Machine-learning estimates, not calculations

ML-estimated r2SCAN+rVV10 run on orthorhombic CuTe(001)/tetragonal Sn(101) finished: W_sep = 0.5 J/m^2
ML-estimated r2SCAN+rVV10 run on R-3 YI3(0001) on P-3m1 Tm2O2S(0001) finished: W_sep = 0.3 J/m^2